## Be1 Mg3 Se4 (space group P-1, triclinic), T/K = 300
ML-r2SCAN+rVV10 results
isotopically pure lattice thermal conductivity: 5.3 W/(m K)

## Cd1 Ge2 O5 (space group P-1, triclinic)
ML-DFT (r2SCAN) results
average lattice thermal conductivity κ<sub>L</sub> at 300 K without isotope scattering (Boltzmann transport equation, r2SCAN): 3.8 W/(m K)